Estimates, from a fitted model

# ML-estimated energy gap [electronvolts]; ML-estimated formation enthalpy per atom [eV/atom]; ML-estimated polycrystalline bulk modulus [GPa]; ML-estimated polycrystalline Young's modulus [gigapascals]
CeMg3Sb3, 0.49 -0.73 43.3 65
Cs2SrGeSe4, 2.66 -1.36 19.3 23.6
Hg0.02Cd0.98Se, 1.60 -0.72 52 42.6
Ba6Ru2N6O (R-3), 0.41 -0.95 58 67
K2ZnGe2Se6, 2.17 -0.80 20.3 29.9
Ge0.2SSn0.8, 1.28 -0.49 34.8 46.2
Rb3In0.42B6.58O12 (P-1), 5.12 -2.59 39.1 60
Mo0.89W0.11S2, 1.94 -0.98 54 97
AsClS5Zn6 (F-43m), 2.61 -0.92 60 75
ZnSiSb2, 1.18 -0.06 59 83
Na2RuS3, 0.69 -0.86 41.9 50
Zn3Se4, 1.83 -0.67 48.5 62
PrBrSeO3, 4.34 -2.22 48.8 60
Te0.97Se0.03, 0.36 -0.02 19.7 41.1
CaTa0.1Nb0.9NO2, 2.21 -2.52 151 199
Ba2MgTaO6, 4.28 -3.30 143 219